Estimated by a model fitted to DFT

| crystal | method | remark | work of separation [J/m²] |
|---|---|---|---|
| α-W(110)/As2Se3(010) interface | estimated r2SCAN+rVV10 | this method failed a lab check: work of separation | 2.38 |
| ScSb(100)/ThNi2(0001) interface | estimated r2SCAN+rVV10 | - | 2.45 |